All results below come from a machine-learned surrogate that estimates what the named method would give; none is a calculation or measurement. Some random noise has been added.

With surrogate r2SCAN meta-GGA, the interfacial segregation energy (energy at the preferred interface site, taking the semiconductor interior as zero) for HfIr3 (relaxed from COD 1522740) on Si(001) with a single Pd interstitial at the interface (remark: an idealized interface) is -3.0 eV.
This section concerns the Ba0.8La0.2O1.1/Si(001) heterointerface hosting substitutional Sb on the Si site (remark: an idealized interface; a learned potential made the glass), whose interface segregation energy in surrogate r2SCAN meta-GGA is -0.2 eV.
The surrogate r2SCAN meta-GGA interface segregation energy for an extra W atom between lattice sites placed at the Ir-on-Si(111) interface (remark: an idealized interface) is -2.5 eV.
In this work, the best-site segregation energy (interface minus semiconductor interior) for one Ti atom in an interstitial position at the interface of Hf5Ge3 (Mn5Si3 type) on Si(111) (remark: an idealized interface) at the surrogate r2SCAN meta-GGA level is about -2.6 eV.
Surrogate r2SCAN meta-GGA | a single Ga atom replacing Ge at the interface of TiNiGa (relaxed from COD 1522447) on Ge(110) (remark: an idealized interface) | segregation energy (minimum dopant energy over interface sites minus its energy within the semiconductor) | -0.3 eV
For the Mn interstitial at the plane of contact between SrSi and SiGe(110) (remark: an idealized interface), the surrogate r2SCAN meta-GGA segregation energy (energy change on moving the dopant from inside the semiconductor to its most stable interface site) is -1.0 eV.
At the surrogate r2SCAN meta-GGA level, the bulk-to-interface segregation energy for a substitutional Sn atom at the junction of Nb and SiGe(001) (remark: an idealized interface) is -0.20 eV.
The surrogate r2SCAN meta-GGA data give the interface segregation energy (lowest-energy interface site minus semiconductor bulk site) for the Cu_i defect at the plane of contact between Pb (fcc) and Si(111) (remark: an idealized interface) as about -1.0 eV.
For a system consisting of substitutional Te at the Si(001) face beneath a layer of PtZn (remark: an idealized interface), the surrogate r2SCAN meta-GGA segregation energy (minimum dopant energy over interface sites minus its energy within the semiconductor) is about -1.91 eV.
Note on TaYO4 on Si(001) with a single Na interstitial at the interface (remark: an idealized interface; a learned potential made the glass): interface segregation energy with surrogate r2SCAN meta-GGA is -2.7 eV.
The surrogate r2SCAN meta-GGA result for the interfacial segregation energy (energy at the preferred interface site, taking the semiconductor interior as zero) of the TiCu/Si(001) heterointerface hosting N at an interstitial site (remark: an idealized interface) is -2.0 eV.
